| formula | space group | method | estimated energy gap [eV] |
|---|---|---|---|
| Na2ThPb3Se3S9 | P-1 | ML-HSE06 hybrid DFT | 1.86 |
| AcLaBr₄ | P3̄m1 | ML-HSE06 hybrid DFT | 0.69 |
| SnAs4S8 | I-4 | ML-DD-r2SCANH with spin-orbit coupling | 2.47 |
| Rb₆Tl₃Ga₃Pd₂O₁₆ | Cm | ML-HSE06 hybrid DFT | 2.58 |
| La3ScNb4O16 | Immm | ML-DD-RSH-CAM with spin-orbit coupling | 5.37 |
| SrGaGeH | R3m | ML-HSE06+D3 | 1.03 |
| Sr2Al3O5(OH)3 | Cmce | ML-HSE06 hybrid DFT | 6.09 |
| Ga₂CS | I4̄2d | ML-HSE06 hybrid DFT | 2.67 |
| Bi₂CdN₄ | I4₁/amd | ML-HSE06 hybrid DFT | 0.00 |
| SnZr₂Se₄ | Fd3̄m | ML-HSE06 hybrid DFT | 0.00 |
| Rb₄RuSe₃ | P3̄ | ML-HSE06 hybrid DFT | 1.56 |
| Y2Sn3N6 | C2/m | ML-HSE06 hybrid DFT | 2.53 |
| Mo₄Ir₅Zn | P4/mmm | ML-HSE06 hybrid DFT | 0.00 |
| Ca₃ZnAl | Cmcm | ML-HSEsol | 0.00 |
| BiAl₃O₆ | P2₁ | ML-HSE06 hybrid DFT | 4.52 |
| Ra₂AuTaN₄ | Pmmn | ML-HSE06 hybrid DFT | 1.86 |